Surrogate-model predictions

Task: estimate the ML-estimated r2SCAN+rVV10 result for hexagonal AuSn(0001) covered by tetragonal Hf$_{5}$Te$_{4}$(110).
Answer: work of separation 1.36 J/m2

Q: What does ML-estimated r2SCAN+rVV10 give for cubic La(100) covered by cubic Co(100)?
A: The work of separation is 3.43 J/m2.